Pt2Mo2N5 (#194) by ML-r2SCAN -> incompressibility 291 GPa